Machine-learning estimates, not calculations

At the ML-predicted HSE06 level, the (Ga_i–Se_N) defect complex in GaN shows a binding energy of the complex (> 0 is attractive) for Se_N^{+} + Ga_i^{+} + e⁻ ⇌ (Se_N-Ga_i)^{+} of -0.18 eV.
At the surrogate r2SCAN level, vacancy-mediated Nb diffusion on the B sublattice in zincblende BN (F-43m) (-1 charge state) shows a migration barrier of 3.8 eV.
At the ML-predicted HSE06 level, the (V_Hf–Cu_Hf) defect complex in monoclinic HfO2 shows a binding energy of the complex (> 0 is attractive) for Cu_Hf^{-} + V_Hf^{4-} ⇌ (Cu_Hf-V_Hf)^{5-} of 0.38 eV.
According to surrogate HSE06, the (V_Y–Fe_Y) defect complex in cubic O3Y2 (Ia-3) has a binding energy of the complex (> 0 is attractive) for Fe_Y^{-} + V_Y^{3-} ⇌ (Fe_Y-V_Y)^{4-} of -0.61 eV.
At the estimated HSE06 level, the (Zr_Zn–S_O) defect complex in OZn shows a binding energy of the complex (> 0 is attractive) for EF = Ev + Eg/2 of -0.23 eV.
According to estimated HSE06, the (Cr_i–Ta_Zr) defect complex in monoclinic O2Zr (P21/c) has a binding energy of the complex (> 0 is attractive) for Ta_Zr^{0} + Cr_i^{-} ⇌ (Ta_Zr-Cr_i)^{-} of 0.5 eV.
According to ML-predicted HSE06, the (S_N–P_Si) defect complex in β-N4Si3 (remark: shallow levels aren't counted) has a (0/2-) level relative to the valence band maximum of 4.48 eV.
According to ML-HSE06, the (V_Al–F_As) defect complex in AlAs has a binding energy of the complex (> 0 is attractive) for F_As^{+} + V_Al^{-} ⇌ (F_As-V_Al)^{0} of 2.68 eV.
According to ML-estimated HSE06, the (Ta_Al–Hf_Al) defect complex in AlN (remark: shallow levels aren't counted) has a (+/0) level's depth below the conduction band minimum of 1.24 eV.
According to ML-predicted r2SCAN, migration of the Sn interstitial in Si (-1 charge state) has a migration barrier of 0.76 eV.
According to ML-estimated HSE06, C on Si's site next to Sc on Si's site in alpha-quartz SiO2 (P3221) has a binding energy of the complex (> 0 is attractive) for p-type limit, EF = Ev of 1.05 eV.
At the ML-HSE06 level, the (Y_Si–F_O) defect complex in orthorhombic N2OSi2 (Cmc21) shows a binding energy of the complex (> 0 is attractive) for F_O^{+} + Y_Si^{0} ⇌ (F_O-Y_Si)^{+} of 1.41 eV.